Machine-learning estimates, not calculations

We ran ML-estimated HSE06 on the 1NN complex of a single As atom replacing Ge with interstitial Li in diamond-cubic Ge (space group Fd-3m) and found that its binding energy (positive if they attract) (As_Ge(+1) + Li_i(+1) → As_Ge–Li_i(+2)) is -0.33 eV. We ran ML-HSE06 on the H_i-Ni_i pair in baddeleyite-type HfO2 and found that its pair binding energy at total charge +2 is -0.12 eV. When the N_Sb-Be_i complex in zinc-blende GaSb is calculated with estimated HSE06, the energy gain upon N_Sb(0) + Be_i(0) → N_Sb–Be_i(0) is 0.99 eV. We ran ML-estimated HSE06 on a nearest-neighbor pair of an extra, interstitial potassium atom and a Fe_Ga substitution in wurtzite GaN (space group P63mc) and found that its energy released by the reaction Fe_Ga(0) + K_i(+1) → Fe_Ga–K_i(+1) is 0.11 eV. When a complex of a carbon interstitial and a Na_i interstitial in HfSiO4 (space group I41/amd) is calculated with ML-HSE06, the binding energy (positive if they attract) (between neutral defects) is 3.41 eV. When Sc on the Hf sublattice immediately neighbouring an interstitial K atom in HfZrO4 (space group Pc) (an ordered alloy) is calculated with ML-predicted HSE06, the binding energy, neutral complex from neutral partners is 5.12 eV. When a defect pair of interstitial vanadium and S incorporated on the O sublattice in low quartz (silicon(IV) oxide) is calculated with surrogate DFT-HSE06, the pairing energy ((S_O-vanadium_i)^2+ formed from S_O^0 + vanadium_i^2+, positive if bound) is 0.31 eV. We ran estimated HSE06 on a missing C atom paired with a Cu interstitial in C (space group Fd-3m) and found that its energy gain upon v_C(-1) + Cu_i(0) → v_C–Cu_i(-1) is 6.83 eV. We ran ML-estimated HSE06 on one Al atom in place of a host Ca atom paired with Nb occupying one Ca site at nearest-neighbour distance in fluorite CaF2 and found that its binding energy (attraction positive) for Al_Ca(0) + Nb_Ca(0) → Al_Ca–Nb_Ca(0) is 1.01 eV. When the Be_i-H_i pair in litharge-type SnO is calculated with ML-HSE06, the binding energy (positive if they attract) (Be_i(+2) + H_i(+1) + e⁻ → Be_i–H_i(+2)) is -0.18 eV. When a W atom occupying a Ga site next to a Li atom at an interstitial site in zinc-blende GaAs is calculated with ML-HSE06, the binding energy of the pair in charge state +2 is -0.16 eV. When a single Cu interstitial in the first coordination shell of one Ag atom in place of a host Si atom in silicon is calculated with ML-estimated HSE06, the binding energy (positive if they attract) (Ag_Si(0) + Cu_i(+1) → Ag_Si–Cu_i(+1)) is 0.61 eV. We ran ML-predicted HSE06 on lanthanum replacing an indium atom next to an extra, interstitial fluorine atom in InGaZnO4 (space group P2/m) (an ordered alloy) and found that its pair binding energy (La_In(0) + F_i(-1) → La_In–F_i(-1)) is 0.57 eV. When interstitial Be beside a Li_Zr substitution in monoclinic ZrO2 is calculated with ML-estimated HSE06, the binding energy at E_F = the host's own trapped hole's level is 0.37 eV. When substitutional arsenic on the nitrogen sublattice next to a Ni_i interstitial in wurtzite AlN (space group P63mc) is calculated with surrogate HSE06, the binding energy of the +3 complex is -0.33 eV. When yttrium at a zinc site next to a nitrogen atom at an interstitial site in zinc-blende ZnS (space group F-43m) is calculated with estimated HSE06, the binding energy (Fermi level at the conduction band's bottom) is 0.74 eV.